Approximate values from a learned model for materials that may not exist

ML-r²SCAN gives Li₂La₂Cu₇Ni₃Ge₆ (P3m1, trigonal) an intraband plasma frequency of 4.1 eV.
ML-r²SCAN gives Ta₃AlSi₂Pt₁₅ (R3m, rhombohedral) an intraband plasma frequency of 2.0 eV.
ML-r²SCAN gives Sr₅Y₄In₂FeSb₂ (I4/mmm, tetragonal) an intraband plasma frequency of 1.6 eV.
ML-r²SCAN predicts that Zr4ZnN (P4/mcc) has an intraband plasma frequency of 2.9 eV.
ML-r²SCAN gives Ag₂AsS₂ (Fmm2, orthorhombic) an intraband plasma frequency of 2.8 eV.
ML-r²SCAN gives Mg₆Ag₂Sn (Immm, orthorhombic) an intraband plasma frequency of 4.6 eV.
ML-r²SCAN predicts that Sr₃In₃Al (C2/m, monoclinic) has an intraband plasma frequency of 2.6 eV.
ML-r²SCAN gives Y₂Pt₆Ga (C2/m, monoclinic) an intraband plasma frequency of 3.7 eV.